These calculated values have been blurred a little, so none is exact

Task: estimate the approximate DFT-HSE06 result for F on O's site next to N on O's site in monoclinic HfO2 (P21/c).
Answer: pairing energy (F_O⁺ + N_O⁴⁺ → (F_O-N_O)⁵⁺, positive if bound) -0.77 eV

Q: What does approximate DFT-HSE06 give for the Sc-Cl pair (Sc_Zr–Cl_O) in baddeleyite (zirconia)?
A: The pairing energy (neutral defects, positive if bound) is 5.38 eV.

Q: What does approximate DFT-HSE06 give for the vacancy-Zn pair (V_O–Zn_Al) in alpha-alumina?
A: The (0/-) level's depth below the conduction band minimum is 3.85 eV.

Q: What does approximate DFT-HSE06 give for Al on Zr's site next to Ga on Hf's site in HfZrO4 (Pc) (an ordered alloy) (remark: the host may rearrange around Al_Zr–Ga_Hf(+1); the host may rearrange around Al_Zr–Ga_Hf(0))?
A: The (+/0) level relative to the valence band maximum is 0.8 eV.

Task: estimate the approximate DFT-HSE06 result for the Sc-Li pair (Sc_Al–Li_Al) in wurtzite aluminum nitride (P6₃mc).
Answer: pairing energy (Li_Al⁻ + Sc_Al⁰ → (Li_Al-Sc_Al)⁻, positive if bound) 0.31 eV

Task: estimate the approximate DFT-HSE06 result for the F–vacancy pair moving on the O sublattice in yttrium oxide (Ia3̄) (bixbyite, singly positive).
Answer: migration barrier in all three dimensions 2.08 eV

Task: estimate the approximate DFT-HSE06 result for the vacancy-P pair (V_Cd–P_Te) in cubic cadmium telluride (remark: the host may rearrange around P_Te–v_Cd(-1); P_Te–v_Cd can rearrange into a lower defect).
Answer: pairing energy (E_F = E_v + E_g/2, positive if bound) -0.67 eV

Q: What does approximate DFT-r2SCAN give for the Mg–vacancy pair moving on the Ni sublattice in nickel monosilicide (Pnma) (orthorhombic) (remark: 2 of the search's elastic bands or relaxations gave no result, which could hide a lower path)?
A: The migration barrier height along [0 1 0] is 2.76 eV.

Task: estimate the approximate DFT-HSE06 result for the vacancy-Mg pair (V_N–Mg_Si) in β-silicon nitride (P6₃/m).
Answer: pairing energy (neutral defects, positive if bound) 5.13 eV

Q: What does approximate DFT-HSE06 give for the vacancy-Zn pair (V_P–Zn_Ga) in zinc-blende gallium phosphide (F4̄3m)?
A: The (0/-) level relative to the valence band maximum is 1.95 eV.

Task: estimate the approximate DFT-HSE06 result for the H-O pair (Hᵢ–O_S) in tungstenite (tungsten disulfide) (P6₃/mmc).
Answer: pairing energy (neutral defects, positive if bound) 0.89 eV

Task: estimate the approximate DFT-HSE06 result for the vacancy-Li pair (V_N–Li_Ga) in wurtzite gallium nitride.
Answer: pairing energy (Li_Ga⁰ + V_N⁺ → (Li_Ga-V_N)⁺, positive if bound) 2.84 eV